Approximate values from a learned model for possibly hypothetical materials

With ML-r2SCAN+U, we obtain for Fe(SeO4)F [P-1] a vibrational Helmholtz energy A$_{vib}$ at 50 K of 72.1 meV per atom.

Calculations on Ba$_2$GeP$_4$S$_{10}$ [P4$_2$/mbc] with ML-r2SCAN+rVV10 yield a vibrational Helmholtz energy A$_{vib}$ at 50 K of 44.0 meV per atom.